Formula, Space group, Functional, Largest effective transverse piezoelectric coefficient of a clamped film [C/m²]
NiNd2O4, P4_122, ML-r2SCAN+U and HSE06, 0.262
CaNiF4, I4_1md, ML-r2SCAN+U and HSE06, 0.089
Pb3V2O8, C2, ML-DFT (r2SCAN), 1.03
Zn2MnF6, R3, ML-r2SCAN+U and HSE06, 0.239
La4Al2In3N9, Fmm2, ML-DFT (r2SCAN), 1.65
NiGeTeO6, P312, ML-r2SCAN+U and HSE06, 0.131
MnTi(SO4)3, R3c, ML-r2SCAN+U and HSE06, 0.228
BaMn(CO3)F2, P6_3, ML-r2SCAN+U and HSE06, 0.302
potassium thioantimonate (K3SbS4), R3c, ML-r2SCAN+rVV10 and r2SCAN, 0.62
Sr5Mg3Zn2O10, P3_121, ML-DFT (r2SCAN), 0.83
BaZn(CO3)F2, P6_3, ML-r2SCAN+U and HSE06, 0.168
TeOH2, P21, ML-r2SCAN+rVV10 and r2SCAN, 0.44
MnPo, R3m, ML-r2SCAN+rVV10 and r2SCAN, 0.126
SrSc6Si3Bi6O24F2, P3m1, ML-DFT (r2SCAN), 0.78
CuGaS2, P-4m2, ML-DFT (r2SCAN), 0.085
Ca4AlO(BO3)3, Cm, ML-DFT (r2SCAN), 0.68
Ta3AsN6O24, R3, ML-DFT (r2SCAN), 0.44
SrLaCdNbO6, P1, ML-DFT (r2SCAN), 0.86
CaMgIn2Ga2S8, P-4, ML-r2SCAN+rVV10 and r2SCAN, 0.43
Al3In2GaSe9, Cc, ML-r2SCAN+rVV10 and r2SCAN, 0.217
Hg2BeTe3, Cmc21, ML-r2SCAN+rVV10 and r2SCAN, 0.161
NiPdF4, Pmn2_1, ML-r2SCAN+U and HSE06, 0.100
Ni3B7Se13I, F-43c, ML-r2SCAN+U and HSE06, 0.286
Ga5As3Se3, Pmm2, ML-DFT (r2SCAN), 0.187